{"compound": "intermetallic Zr₃PdPt₂In₃", "space_group": "P6̄2m, no. 189", "method": "ML-r²SCAN", "formation energy [eV per atom]": -0.87}
{"compound": "a-Nb₂O₅-Bi₂O₃-TeO₂ (32 mol% Nb₂O₅ and 28 mol% Bi₂O₃, balance TeO₂)", "method": "ML-r²SCAN+rVV10", "remark": "a learned potential made the glass", "Young's modulus [GPa]": 54}
{"compound": "Ca₃TaSi₂B₃O₁₄", "space_group": "P321, no. 150", "method": "ML-r²SCAN", "mean electron effective mass [electron masses]": 4.3}
{"compound": "amorphous SiO2/HfO2 with an oxide layer of 75% Tb and 25% Tm", "method": "ML-r²SCAN", "remark": "a learned potential made the glass; this method failed a lab check; the HfO2 is largely crystalline", "threshold shift [V]": -0.371}
{"compound": "BaHf₀.₇₅Ge₀.₂₅O₃/BaZr₀.₅Sn₀.₅O₃ interface on a (001) LaScO₃ substrate", "method": "an ML model of a dielectric-dependent hybrid+SOC", "remark": "this method failed a lab check", "electron barrier from the first layer into the second [eV]": 0.68}
{"compound": "In0.3125Ga0.6875As0.3125Sb0.6875/Al0.4375Ga0.5625As0.5625Sb0.4375 on In0.875Al0.125As(001)", "method": "ML-HSE06+SOC", "remark": "this method failed a lab check", "hole barrier from the first layer into the second [eV]": 0.31}
{"compound": "Sr₂Mg₆Zn₃Pt₄Rh₄(1 3 0) surface", "space_group": "C2/m, no. 12", "method": "ML-RPBE", "adsorption energy of CH3 by RPBE [eV]": 0.60}
{"compound": "CuAl(001) on Cu₂HgSiTe₄(001)", "method": "ML-r²SCAN+rVV10 with HSE06 band edges", "remark": "this method failed a lab check", "electron barrier [eV]": 0.13}
{"compound": "CuAlO2", "space_group": "P63/mmc", "system": "Ni on Cu's site", "method": "ML-r²SCAN with HSE06 band edges", "remark": "further charges may be stable", "transition level above valence band (0/-1) [eV]": 2.73}
{"compound": "NbP(101)/PbTe(111)", "method": "ML-r²SCAN+rVV10", "remark": "this method failed a lab check", "work of separation [J/m²]": 1.23}
{"compound": "monolayer MoSi2N4 on IrTe2", "method": "ML-r²SCAN+rVV10", "unrelaxed work of separation [J/m²]": 0.29}
{"compound": "Os(0001) on LaAlO3(10−14) (rhombohedral perovskite structure)", "method": "ML-r²SCAN+rVV10", "remark": "this method failed a lab check", "work of separation [J/m²]": 1.43}